Estimates for ideal, clean interfaces

| formula | theory | remark | work of separation [J/m²] |
|---|---|---|---|
| Fm-3m Pt(110) on P-3m1 Sc2C(0001) | ML-estimated r2SCAN+rVV10 | - | 5.17 |
| TaRu (111) on top of InGaSb₂ (100) [zincblende (110)] | ML-estimated r2SCAN+rVV10 | this method failed a lab check: work of separation | 3.06 |
| NiGe (101) on top of TiGa₃ (112) | ML-estimated r2SCAN+rVV10 | - | 2.69 |
| PtS₂ (0001) on top of NbBO₄ (100) | ML-estimated r2SCAN+rVV10 | - | 0.26 |
| MgAu (111) on top of Ni₂In₃ (01-11) | ML-estimated r2SCAN+rVV10 | - | 1.95 |
| Ge (111) on top of Pb₃O₄ (110) | ML-estimated r2SCAN+rVV10 | - | 1.04 |
| MgAg (111) on top of Bi₂Ru₂O₇ (111) | ML-estimated r2SCAN+rVV10 | - | 2.44 |
| Ag (100) on top of monoclinic BiVO₄ (010) | ML-estimated r2SCAN+rVV10 | this method failed a lab check: work of separation | 0.85 |
| CaS (100) on top of Na₄OI₂ (001) | ML-estimated r2SCAN+rVV10 | - | 0.23 |
| W₂C (010) on top of ZnO₂H₂ (001) | ML-estimated r2SCAN+rVV10 | this method failed a lab check: work of separation | 2.37 |
| YPt₂ (111) on top of monoclinic MoO₂ (10-1) | ML-estimated r2SCAN+rVV10 | - | 3.34 |
| Tl₂PtCl₆ (111) on top of YPO₄ (100) | ML-estimated r2SCAN+rVV10 | - | 0.55 |
| In₄Te₃ (010) on top of YF₃ (010) | ML-estimated r2SCAN+rVV10 | - | 0.21 |
| Cu₃Au (100) on top of TiGe₂ (010) | ML-estimated r2SCAN+rVV10 | - | 2.9 |
| Pm-3m LaCd(111) on Pbam Ca2SnO4(010) | ML-estimated r2SCAN+rVV10 | this method failed a lab check: work of separation | 3.17 |
| Nb₂GaC (10-10) on top of La₄O₄Se₃ (110) | ML-estimated r2SCAN+rVV10 | this method failed a lab check: work of separation | 1.47 |
| I4/mmm ZrH2(101) on Pm-3m KZnF3(100) | ML-estimated r2SCAN+rVV10 | this method failed a lab check: work of separation | 1.19 |
| Ce (001) coating on La-terminated X1 oxyorthosilicate-type La₂SiO₅ (010) | ML-estimated r2SCAN+rVV10 | this method failed a lab check: a work of adhesion's change between two substrates | 1.45 |
| F-43m CuBr(110) on R3c BiAlO3(11-20) | ML-estimated r2SCAN+rVV10 | - | 0.77 |
| Cr₅B₃ (112) on top of NbIr (110) | ML-estimated r2SCAN+rVV10 | - | 5.35 |
| CaMoO₄ (112) on top of Ba₂ZnSb₂ (010) | ML-estimated r2SCAN+rVV10 | - | 0.79 |
| V₂B₃ (010) on top of HfGe₂ (010) | ML-estimated r2SCAN+rVV10 | - | 3.97 |
| Tb (0001) on top of 4H SiC (10-10) | ML-estimated r2SCAN+rVV10 | this method failed a lab check: work of separation | 4.04 |
| MnPt (001) on top of RbErS₂ (0001) | ML-estimated r2SCAN+rVV10 | this method failed a lab check: work of separation | 0.37 |
| ScNiBi (100) on top of BiOBr (001) | ML-estimated r2SCAN+rVV10 | - | 0.61 |
| I4/mcm V5Si3(110) on Pnma PbCl2(100) | ML-estimated r2SCAN+rVV10 | this method failed a lab check: work of separation | 1.78 |
| Hf (0001) on top of SrSn₂As₂ (0001) | ML-estimated r2SCAN+rVV10 | - | 1.59 |
| Pt (110) on top of InGaP₂ (112) [zincblende (110)] | ML-estimated r2SCAN+rVV10 | this method failed a lab check: work of separation | 3.6 |
| BaS (100) on top of YF₃ (010) | ML-estimated r2SCAN+rVV10 | - | 0.38 |
| LaGa₂ (10-12) on top of Mn₅Ge₃ (10-10) | ML-estimated r2SCAN+rVV10 | - | 2.08 |
| Fm-3m DyH2(111) on Fm-3m CaO(100) | ML-estimated r2SCAN+rVV10 | this method failed a lab check: work of separation | 0.56 |
| CoPt (101) on top of RuTe₂ (111) | ML-estimated r2SCAN+rVV10 | this method failed a lab check: work of separation | 1.97 |